Predictions of a model fitted to DFT for known or invented materials:

We ran ML-r2SCAN+rVV10 on Fm-3m YB12(111) on Pm-3m RuAl(110) (remark: this method failed a lab check) and found that its work of separation is 5.53 J/m².

When orthorhombic Zr2Se (010) grown on trigonal TiTe2 (0001) is calculated with ML-r2SCAN+rVV10 (remark: this method failed a lab check), the work of separation is 1.59 J/m².

We ran ML-r2SCAN+rVV10 on orthorhombic Ag3Sn (001) grown on tetragonal AlGaAs2 (100) [zincblende (110)] (remark: this method failed a lab check) and found that its work of separation is 0.91 J/m².

When fcc Au (111) grown on hexagonal K3As (0001) is calculated with ML-r2SCAN+rVV10 (remark: this method failed a lab check), the work of separation is 0.92 J/m².

When Pmmn Ag3Sn(100) on P6/mmm TaB2(10-11) is calculated with ML-r2SCAN+rVV10 (remark: this method failed a lab check), the work of separation is 1.75 J/m².

When δ-NbN (100) grown on cubic Si (111) is calculated with ML-r2SCAN+rVV10 (remark: this method failed a lab check), the work of separation is 2.05 J/m².

We ran ML-r2SCAN+rVV10 on tetragonal Ba2ZrO4 (001) grown on pyrite-type PdSb2 (111) (remark: this method failed a lab check) and found that its work of separation is 0.88 J/m².

We ran ML-r2SCAN+rVV10 on rhombohedral Sr2NBr (0001) grown on tetragonal BaCu2O2 (100) (remark: this method failed a lab check) and found that its work of separation is 0.36 J/m².

When tetragonal LaOCl (001) grown on cubic GaP (110) is calculated with ML-r2SCAN+rVV10 (remark: this method failed a lab check), the work of separation is 0.24 J/m².

We ran ML-r2SCAN+rVV10 on I-42m Cu2CdSnTe4(001) on Fm-3m MgO(100), fit 2 (remark: this method failed a lab check) and found that its work of separation is 0.43 J/m².

When orthorhombic HfSi (210) grown on cubic BaZrO3 (100) is calculated with ML-r2SCAN+rVV10 (remark: this method failed a lab check), the work of separation is 1.53 J/m².

When rhombohedral LaAlO3 (11-20) grown on orthorhombic Sr2SnS4 (100) is calculated with ML-r2SCAN+rVV10 (remark: this method failed a lab check), the work of separation is 0.72 J/m².

We ran ML-r2SCAN+rVV10 on Fm-3m Pt(110) on P63mc BeO(10-10), fit 3 (remark: this method failed a lab check) and found that its work of separation is 1.14 J/m².

We ran ML-r2SCAN+rVV10 on fcc Al (100) grown on fergusonite PrNbO4 (010) (remark: this method failed a lab check) and found that its work of separation is 0.73 J/m².

We ran ML-r2SCAN+rVV10 on trigonal La2O3 (0001) grown on rhombohedral SrZrN2 (10-14) (remark: this method failed a lab check) and found that its work of separation is 1.06 J/m².

When Fd-3m Co3O4(100) on P63mc GaN(0001)B, fit 3 is calculated with ML-r2SCAN+rVV10 (remark: this method failed a lab check), the work of separation is 4.23 J/m².

We ran ML-r2SCAN+rVV10 on rhombohedral Ni3S2 (10-11) grown on fergusonite GdNbO4 (110) (remark: this method failed a lab check) and found that its work of separation is 0.86 J/m².

We ran ML-r2SCAN+rVV10 on Pm-3m Sr3SnO(110) on P63/mmc Cr2AlC(0001) (remark: this method failed a lab check) and found that its work of separation is 1.37 J/m².

When Pbcn W2C(101) on Pm-3m BaZrO3(100) is calculated with ML-r2SCAN+rVV10 (remark: this method failed a lab check), the work of separation is 2.54 J/m².

We ran ML-r2SCAN+rVV10 on palmierite-type Ba3P2O8 (0001) grown on orthorhombic YAlO3 (100), lattice match 2 (remark: this method failed a lab check) and found that its work of separation is 0.79 J/m².

When trigonal Se (10-10) grown on cubic GaSb (110) is calculated with ML-r2SCAN+rVV10 (remark: this method failed a lab check), the work of separation is 0.40 J/m².

When monoclinic As2Se3 (010) grown on cubic GeTe (111) is calculated with ML-r2SCAN+rVV10 (remark: this method failed a lab check), the work of separation is 0.35 J/m².

We ran ML-r2SCAN+rVV10 on cubic InSb (110) grown on monoclinic Pt5Se4 (001) (remark: this method failed a lab check) and found that its work of separation is 0.98 J/m².

When cubic RuS2 (100) grown on stannite Cu2CdGeTe4 (001) is calculated with ML-r2SCAN+rVV10 (remark: this method failed a lab check), the work of separation is 0.88 J/m².